Output of a DFT surrogate for materials that may not exist (not simulated directly)

ML-r2SCAN+rVV10 run on amorphous Ga90B10 at 1.898 g/cm³ (remark: a learned potential made the glass) finished: formation energy = 0.18 eV atom⁻¹
ML-r2SCAN+rVV10 run on a-Hf0.51Si0.49O1.26N0.49 (remark: a learned potential made the glass) finished: formation energy = -2.74 eV atom⁻¹
ML-r2SCAN+rVV10 run on amorphous Sb11Ge3Se86 (remark: a learned potential made the glass) finished: formation energy = 0.01 eV atom⁻¹
ML-r2SCAN+rVV10 run on amorphous Mg53Si41Ba6 oxide (remark: a learned potential made the glass) finished: formation energy = -3.03 eV atom⁻¹
ML-r2SCAN meta-GGA run on a-Si31B26Al22W21 (remark: a learned potential made the glass) finished: formation energy = 0.07 eV atom⁻¹
ML-r2SCAN+rVV10 run on amorphous Ni57Ti17Al16B10 oxide (remark: a learned potential made the glass) finished: formation energy = -2.34 eV atom⁻¹
ML-r2SCAN+rVV10 run on amorphous Si74Pd22Ge4 oxide (remark: a learned potential made the glass) finished: formation energy = -2.57 eV atom⁻¹
ML-r2SCAN+rVV10 run on a-Te67Si21Ga12 (remark: a learned potential made the glass) finished: formation energy = -0.05 eV atom⁻¹
ML-r2SCAN+rVV10 run on amorphous Ta2O5-doped Al2O3 (9 mol% Ta2O5) (remark: a learned potential made the glass) finished: formation energy = -3.20 eV atom⁻¹
ML-r2SCAN+rVV10 run on a-Si0.52B0.32Ba0.16O0.59N0.72 (remark: a learned potential made the glass) finished: formation energy = -1.87 eV atom⁻¹
ML-r2SCAN+rVV10 run on a-Al0.5Si0.5O0.72N0.69 (remark: a learned potential made the glass) finished: formation energy = -2.10 eV atom⁻¹
ML-r2SCAN+rVV10 run on amorphous Te60Si36Al4 oxide (remark: a learned potential made the glass) finished: formation energy = -1.81 eV atom⁻¹
ML-r2SCAN meta-GGA run on Fe67Hf20Mo13 metallic glass (remark: a learned potential made the glass) finished: formation energy = 0.12 eV atom⁻¹
ML-r2SCAN meta-GGA run on Fe68Si15B13Hf4 metallic glass (remark: a learned potential made the glass) finished: formation energy = -0.07 eV atom⁻¹
ML-r2SCAN+rVV10 run on a-ZrO2-Al2O3-PbO (molar ratio 69.8:18.3:11.8) (remark: a learned potential made the glass) finished: formation energy = -3.36 eV atom⁻¹
ML-r2SCAN+rVV10 run on a-Ta38Se35Ag27 (remark: a learned potential made the glass) finished: formation energy = -0.25 eV atom⁻¹